The following values are all machine-learning estimates of the named functional's results, rather than calculations or measurements. Some random noise has been added.

Using estimated HSE06, we find that the interstitial detachment energy (cost of moving the added interstitial far from the cluster, all species neutral) for the complex formed when interstitial Ru joins the vacancy-centred In3V cluster in Si is 2.0 eV.
Method: estimated HSE06; property: defect-defect binding energy; structure: the first-neighbour pair formed by Li on a host lattice site and one Ni atom in an interstitial position in silicon (remark: all defects neutral); value: 2.4 eV.
For a system consisting of anti-anatase-type Mo2N(100) covered first with 11.9 atoms of P per square nanometre and then with Sn(100) (remark: this method has passed no lab check, and failed one on pairs that react), the estimated r2SCAN+rVV10 relaxed work of separation (cost per unit area of detaching the film, with the impurity on the more favourable face) is 0.67 J/m2.
For the ZrGe2/Si(001) interface with a single Au interstitial (remark: an idealized interface), the estimated r2SCAN segregation energy is -2.27 eV.
In the estimated r2SCAN+rVV10 description of Ag(111) on PdCoO2(01-12) (delafossite structure) with an amount of Mn equivalent to 1/2 ML where the two meet (remark: this method has passed no lab check, and failed one on pairs that react), the relaxed work of separation (impurity left on the energetically preferred surface) is about 2.2 J/m2.
Based on estimated r2SCAN, the work of separation for the Sn(100)-on-MnP-type PtSi(111) interface carrying 10.5 Cl atoms per square nanometre (remark: not checked against measurements) is estimated at about 0.1 J/m2.
The value we adopt for the estimated HSE06 pair binding energy of In2O3 with one Se atom in place of a host O atom sitting right next to an extra Mn atom between lattice sites (remark: all defects neutral) is 0.10 eV.
Note that the estimated r2SCAN+rVV10 relaxed work of separation (impurity left on the energetically preferred surface) for an overlayer of Re(0001) on TiO2(101) (rutile structure) with N at a dose of 1.3e15 cm^-2 at the buried interface (remark: this method failed a lab check: a work of adhesion's change between two substrates) is 0.6 J/m2.
Property: pair binding energy (neutral charge states, negative if unbound); system: monolayer MoSe2 with the Sb_Se substitutional defect sitting right next to Sb substituting for Se; estimated HSE06 value: 0.56 eV.
At the estimated r2SCAN level, the interfacial segregation energy (energy at the preferred interface site, taking the semiconductor interior as zero) for substitutional Ge on the Si site at the plane of contact between V3Ge (relaxed from COD 1538974) and Si(111) (remark: an idealized interface) is -0.18 eV.
Estimated r2SCAN+rVV10 work of separation (relaxed separated slabs minus the joined interface, per unit area, with the impurity on its preferred side) for Ir(111)/ZrO2(001) (baddeleyite structure) with 0.46 ML of Cr between film and substrate (remark: this method failed a lab check: a work of adhesion's change between two substrates): 2.54 J/m2.
